Approximate values: calculated results with some random noise added.

For the segregation energy per defect for a Σ13(134) GB in Mo containing an interstitial O impurity in cavity 3, the approximate r²SCAN (Ansatz, relaxing) value is -2.09 eV.
The approximate r²SCAN prediction for the barrier to migration along the (0 0 1) plane of K_i diffusion in wurtzite aluminium nitride (charge state +1) (remark: r2SCAN's barrier changed by +0.34 eV from the smaller supercell to the larger, so it may not be converged in the cell's size) is 0.6 eV.
Note on P-3m1 La2O3 (0001) on Pmc2_1 ScAlN2 (010) [wurtzite (10-10)]: conduction band lineup (La2O3 measured from ScAlN2) with approximate r²SCAN+rVV10 with HSE06 band edges is -0.45 eV.
Evaluating the pair binding energy (energy cost of separating the pair) for neutral pair from neutral constituents for the (La_Zr–F_O) defect complex in monoclinic zirconium oxide (P2_1/c) with approximate HSE06 gives about 5.01 eV.
The approximate PBE0 result for the E_c − ε(-/+) of the (V_O–Ge_Ga) defect complex in monoclinic gallia (remark: at or just beyond a band edge in HSE06) is -0.19 eV.
With exchange and correlation described by approximate r²SCAN+rVV10 with HSE06 band edges, the conduction band lineup (WSeS measured from MoTe2) for the 2D heterostructure WSeS/MoTe2 is -0.29 eV.
The valence band lineup (TiNBr measured from phosphorene) for the 2D heterostructure phosphorene/TiNBr (remark: unreliable, as it has next to no gap; this method failed a lab check: barrier for holes), according to approximate r²SCAN+rVV10 with HSE06 band edges, is about -0.58 eV.
[approximate r²SCAN] The highest saddle-point energy for solute jumps for Cu migration by the vacancy mechanism in Ta (Im-3m, bcc, on Ta's site, paired with a vacancy of Ta) is about 1.70 eV.
In this work, the pair binding energy (energy cost of separating the pair) for neutral pair from neutral constituents for Cl on Te's site next to Na on Cd's site in zinc-blende CdTe (F-43m) at the approximate HSE06 level is 2.3 eV.
For the (Mg_Si–F_C) defect complex in 4H-carborundum (P6_3mc), the pair binding energy (energy cost of separating the pair) for neutral pair from neutral constituents at the approximate HSE06 level of theory is 5.92 eV.
For the valence band lineup (PtTe2 measured from SnS) for the 2D heterostructure SnS/PtTe2 (remark: this method failed a lab check: barrier for holes), the approximate r²SCAN+rVV10 with HSE06 band edges value is about 0.38 eV.
With exchange and correlation described by approximate r²SCAN, the pair binding energy (energy cost of separating the pair) for Al_Ge^{-} + Li_i^{+} ⇌ (Al_Ge–Li_i)^{0} for the (Li_i–Al_Ge) defect complex in diamond-cubic germanium (Fd-3m) is about 0.3 eV.
[approximate r²SCAN] The free energy of solute segregation to grain boundaries for Pd in Ag at 450 K is about 0.09 eV.
Entry for the (Y_Al–Ca_Al) defect complex in alpha-aluminium oxide (R-3c): approximate HSE06 E_c − ε(+/2+) = 7.69 eV.
As for Si0.5Ge0.5 contacted by an amorphous Ti0.33(Si,Ge)0.67 film incorporating boron on silicon site 10 (adjacent to 5 Ti, 2 Ge and 2 Si, sample 3), the segregation energy ΔE_seg vs. bulk with approximate HSE06 + SOC comes out at about -0.4 eV.
Method: approximate HSE06; property: metastable ε(2-/-) − E_v; structure: the (F_i–Sc_Si) defect complex in 4H-carborundum (P6_3mc); value: about 1.35 eV.
